ML estimates for real and hypothetical materials.

Calculations on melt-quenched amorphous germanium-tellurium-selenium (31 at.% Ge, 38 at.% Te and 31 at.% Se) with ML-r2SCAN with HSE06's shift (remark: a learned potential made the glass; this method failed a lab check) yield a predicted optical band gap (Tauc) of 0.82 eV.
With ML-r2SCAN+rVV10, we obtain for the Ru(10-10)/1L-BiOCl junction an unrelaxed W_sep of 0.71 J/m².
Calculations on Ga and V on each other's sites in V4GaAl4 in I4/mmm (charge: 0) with ML-DFT (r2SCAN) yield a ΔE for site exchange of a nearby atom pair of 1.09 eV.
With ML-hybrid DFT (HSE06), we obtain for Na3AsS3(100) in P213, no. 198 (from the bulk band edges) a valence band maximum below the vacuum level of 5.34 eV.
Calculations on the W5Si3(110) (I4/mcm)/Bi2Se3(0001) (R-3m) interface with ML-r2SCAN+rVV10 with HSE06 band edges (remark: this method failed a lab check) yield an electron injection barrier of -0.61 eV.
Calculations on Al3Cu2Y in P6/mmm, no. 191 with ML-DFT (r2SCAN) yield a formation energy from the elements of -0.48 eV/atom.
With ML-DFT (r2SCAN), we obtain for Fe2Cs2P2S4N5 in P1, no. 1 a formation energy from the elements of -0.62 eV/atom.
Calculations on the C-terminated W2C(110)–Ni(111) interface with ML-r2SCAN+rVV10 (remark: this method failed a lab check) yield a work of separation of 3.71 J/m².